Machine-learning estimates, not calculations

* ordered Hf$_{0.5}$Zr$_{0.5}$O$_{2}$ (space group Pc, monoclinic), defect pair of La substituting for Hf and a Co interstitial, compositionally ordered alloy: ML-estimated hybrid DFT (HSE06) binding energy for Fermi level in the middle of the gap (isolated defects minus complex) 0.47 eV
* wurtzite GaN (space group P6$_{3}$mc, hexagonal), defect pair of Br substituting for N and Zn substituting for Ga: ML-hybrid DFT (HSE06) binding energy for $\mathrm{Br_{N}}^{••}$ + $\mathrm{Zn_{Ga}}$′ ⇌ ($\mathrm{Br_{N}}$–$\mathrm{Zn_{Ga}}$)$^{•}$ (isolated defects minus complex) 1.53 eV
* rutile SnO2 (space group P42/mnm), Cl on O's site next to Ta on Sn's site: ML-predicted hybrid DFT (HSE06) binding energy for Fermi level in the middle of the gap (isolated defects minus complex) -0.48 eV
* hexagonal La$_{2}$O$_{3}$ (space group P-3m1, trigonal), defect pair of Cl substituting for O and Hf substituting for La: ML-hybrid DFT (HSE06) binding energy for $\mathrm{Cl_{O}}^{•}$ + $\mathrm{Hf_{La}}$′ ⇌ ($\mathrm{Cl_{O}}$–$\mathrm{Hf_{La}}$)$^{×}$ (isolated defects minus complex) 0.78 eV
* diamond cubic Si, defect pair of a Te substitutional and a Cr interstitial: ML-hybrid DFT (HSE06) binding energy for $\mathrm{Te_{Si}}^{×}$ + $\mathrm{Cr_{i}}^{•}$ ⇌ ($\mathrm{Te_{Si}}$–$\mathrm{Cr_{i}}$)$^{•}$ (isolated defects minus complex) 0.71 eV
* 4H-SiC, defect pair of As substituting for Si and interstitial Si: estimated hybrid DFT (HSE06) binding energy for $\mathrm{As_{Si}}^{•}$ + $\mathrm{Si_{i}}^{×}$ ⇌ ($\mathrm{As_{Si}}$–$\mathrm{Si_{i}}$)$^{•}$ (isolated defects minus complex) 0.14 eV
* diamond-cubic Ge, defect pair of a N substitutional and a Li interstitial: ML-predicted hybrid DFT (HSE06) binding energy for Fermi level at the valence band maximum (isolated defects minus complex) 0.3 eV
* cubic diamond (C), defect pair of a S substitutional and a vanadium interstitial: surrogate hybrid DFT (HSE06) binding energy for $\mathrm{S_{C}}^{×}$ + $\mathrm{vanadium_{i}}$′ ⇌ ($\mathrm{S_{C}}$–$\mathrm{vanadium_{i}}$)′ (isolated defects minus complex) 3.48 eV
* baddeleyite-type HfO$_{2}$, defect pair of I substituting for O and an O-on-Hf antisite: estimated hybrid DFT (HSE06) binding energy for $\mathrm{I_{O}}^{••}$ + $\mathrm{O_{Hf}}^{•}$ ⇌ ($\mathrm{I_{O}}$–$\mathrm{O_{Hf}}$)$^{•••}$ (isolated defects minus complex) 2.91 eV
* sphalerite ZnTe, defect pair of Fe substituting for Zn and Mo substituting for Zn: surrogate hybrid DFT (HSE06) binding energy for Fermi level in the middle of the gap (isolated defects minus complex) 0.17 eV
* CuAu-type In$_{0.5}$Ga$_{0.5}$As, defect pair of Al substituting for Ga and Mg substituting for In, compositionally ordered alloy: surrogate hybrid DFT (HSE06) binding energy for Fermi level in the middle of the gap (isolated defects minus complex) -0.05 eV
* wurtzite AlN (space group P63mc), Ba on Al's site next to a vacancy of Al: ML-predicted hybrid DFT (HSE06) binding energy for neutral pair from neutral constituents (isolated defects minus complex) 2.51 eV
* B4 ZnO, defect pair of C substituting for Zn and a Zn-on-O antisite: ML-predicted hybrid DFT (HSE06) binding energy for $\mathrm{C_{Zn}}^{×}$ + $\mathrm{Zn_{O}}^{×}$ ⇌ ($\mathrm{C_{Zn}}$–$\mathrm{Zn_{O}}$)$^{×}$ (isolated defects minus complex) 3.15 eV
* BN (space group F-43m, cubic), defect pair of a Co interstitial and a H interstitial: surrogate hybrid DFT (HSE06) binding energy for $\mathrm{Co_{i}}^{×}$ + $\mathrm{H_{i}}$′ ⇌ ($\mathrm{Co_{i}}$–$\mathrm{H_{i}}$)′ (isolated defects minus complex) 1.12 eV
* hafnon (HfSiO$_{4}$), defect pair of B substituting for Hf and Zn substituting for Si: estimated hybrid DFT (HSE06) binding energy for $\mathrm{B_{Hf}}$′ + $\mathrm{Zn_{Si}}$′ ⇌ ($\mathrm{B_{Hf}}$–$\mathrm{Zn_{Si}}$)′′ (isolated defects minus complex) 0.81 eV
* low quartz (SiO$_{2}$), defect pair of B substituting for Si and the Si vacancy: estimated hybrid DFT (HSE06) binding energy for Fermi level at the conduction band minimum (isolated defects minus complex) -2.08 eV
* Cu$_{2}$O (space group Pn-3m, cubic), defect pair of F substituting for O and a C interstitial: ML-hybrid DFT (HSE06) binding energy for neutral pair from neutral constituents (isolated defects minus complex) 1.49 eV
* α-Al$_{2}$O$_{3}$ (space group R-3c, rhombohedral), defect pair of As substituting for O and a Mn interstitial: surrogate hybrid DFT (HSE06) binding energy for Fermi level at the valence band maximum (isolated defects minus complex) -3.51 eV
* bixbyite In$_{2}$O$_{3}$, defect pair of Ag substituting for In and Ca substituting for In: ML-hybrid DFT (HSE06) binding energy for $\mathrm{Ag_{In}}^{×}$ + $\mathrm{Ca_{In}}^{×}$ ⇌ ($\mathrm{Ag_{In}}$–$\mathrm{Ca_{In}}$)$^{×}$ (isolated defects minus complex) 0.88 eV
* InGaZnO4 (space group P2/m), Mg on Zn's site next to interstitial Mn, an ordered alloy: ML-estimated hybrid DFT (HSE06) binding energy for $\mathrm{Mg_{Zn}}^{×}$ + $\mathrm{Mn_{i}}^{••}$ ⇌ ($\mathrm{Mg_{Zn}}$–$\mathrm{Mn_{i}}$)$^{••}$ (isolated defects minus complex) 0 eV
* 2H-MoS$_{2}$ (space group P6$_{3}$/mmc, hexagonal), defect pair of B substituting for Mo and Sn substituting for Mo: surrogate hybrid DFT (HSE06) binding energy for $\mathrm{B_{Mo}}$′ + $\mathrm{Sn_{Mo}}^{×}$ ⇌ ($\mathrm{B_{Mo}}$–$\mathrm{Sn_{Mo}}$)′ (isolated defects minus complex) 0.62 eV
* monoclinic ZrO2 (space group P21/c), Zn on Zr's site next to interstitial Co: ML-hybrid DFT (HSE06) binding energy for neutral pair from neutral constituents (isolated defects minus complex) 5.98 eV
* zinc-blende GaAs (space group F-43m, cubic), defect pair of Se substituting for As and a Li interstitial: surrogate hybrid DFT (HSE06) binding energy for neutral pair from neutral constituents (isolated defects minus complex) -0.12 eV
* cubic InP (space group F-43m, cubic), defect pair of S substituting for P and a F interstitial: estimated hybrid DFT (HSE06) binding energy for $\mathrm{S_{P}}^{•}$ + $\mathrm{F_{i}}$′ ⇌ ($\mathrm{S_{P}}$–$\mathrm{F_{i}}$)$^{×}$ (isolated defects minus complex) 0.49 eV